Surrogate-model predictions

Crystal  Theory  Remark  Interfacial work of separation [J m-2]
Fe(110) on top of molybdenum disilicide-structured MoSi2(001)  ML-estimated r2SCAN+rVV10  this method has passed no lab check, and failed one on pairs that react  4.27
film of tetragonal TiSb2(110) on hexagonal Ru7B3(10-10)  ML-estimated r2SCAN+rVV10  -  3.52
film of monoclinic Ni5Ge3(100) on cubic ScSb(100)  ML-estimated r2SCAN+rVV10  -  2.05
Sc(0001) on top of rhombohedral perovskite-structured LaAlO3(11−20)  ML-estimated r2SCAN+rVV10  this method failed a lab check: a work of adhesion's change between two substrates  2.49
film of orthorhombic Cu3Sn(100) on cubic ScPd3(111)  ML-estimated r2SCAN+rVV10  -  3.29
Pm-3m HoRh(110) on Pnma HfSi(001)  ML-estimated r2SCAN+rVV10  -  2.93
Cr(110) on top of C40-structured VSi2(11−21)  ML-estimated r2SCAN+rVV10  this method has passed no lab check, and failed one on pairs that react  4.19
film of orthorhombic ScSi(111) on hcp Er(10-10)  ML-estimated r2SCAN+rVV10  -  2.38
film of cubic HfN(100) on L12 VIr3(110)  ML-estimated r2SCAN+rVV10  -  3.67
I4/mcm Co2B(101) on I4/mmm In(101)  ML-estimated r2SCAN+rVV10  -  2.46
Pm-3n Mo3Si(110) on Pm-3m KMgH3(110)  ML-estimated r2SCAN+rVV10  this method failed a lab check: work of separation  1.83
P63/mmc MoS2(0001) on Pnna BiTaO4(010)  ML-estimated r2SCAN+rVV10  -  0.25